Th5Al6 intermetallic (Cmmm, #65); ML-DFT-r2SCAN; rigidity modulus 44.3 GPa
MoSi2(110)/1L-GaTe contact; ML-r2SCAN+rVV10; unrelaxed interfacial cleavage energy 0.81 J/m²
Mg4HfIn7 intermetallic (R32, #155); ML-DFT-r2SCAN; formation enthalpy -0.10 eV/atom
Sn solute in Au at 450 K; ML-DFT-r2SCAN; free energy of solute segregation to grain boundaries -0.35 eV
In2S4O6·2H2O (C2, #5); ML-DFT-r2SCAN (remark: without LO-TO splitting); ω_max(Γ) 3621 cm-1
CaTiMo(PO4)3 (R3c, #161); ML-r2SCAN+U and HSE06; high-frequency dielectric constant 3.39
(110)-oriented La2VNi2As4Rh7 surface (Pmm2, #25); ML-RPBE; ΔE_O (RPBE) -0.88 eV
glassy S-Zn (17 at.% Zn, balance S); ML-DFT-r2SCAN (remark: a learned potential made the glass); zero-frequency dielectric constant 6.69
glassy lanthanum zirconium barium oxide (La0.58Zr0.29Ba0.13O1.58); ML-r2SCAN with HSE06's shift (remark: a learned potential made the glass; this method failed a lab check); estimated Eg (Tauc) 5.07 eV
iron aluminum oxide FeAlO2 (P63/mmc, #194), neutral point defect V_Al, Al-rich chemical potentials; ML-DFT-r2SCAN; formation enthalpy 3.73 eV
monoclinic CaGa2O4, point defect Cr_Ga; ML-r2SCAN with HSE06 band edges (remark: further charges may be stable); (0/+1) defect level above the top of the valence band 3.53 eV
CaZn2As2(0001) on Si3Ge(112) [diamond structure (110)]; ML-r2SCAN+rVV10 with HSE06 band edges; valence band offset (CaZn2As2 relative to Si3Ge) 0.10 eV